Estimates from a network trained on simulations (not calculations)

ML-r²SCAN run on MgAg2Zn in Fm-3m finished: modulus of rigidity (G) = 28.3 GPa
ML-GGA-PBEsol run on Rh6BeZnPt4 in P4mm finished: modulus of rigidity (G) = 119 GPa
ML-r²SCAN+U run on La2CrFeSb4O13 in Imma finished: modulus of rigidity (G) = 54 GPa
ML-r²SCAN run on La2Y7Cu9Si3 in Fmmm finished: modulus of rigidity (G) = 28.2 GPa